According to ML-r²SCANh, rhombohedral CdAlAsTe (R3m) (remark: without LO-TO splitting) has a highest Γ-point phonon frequency of 338 1/cm.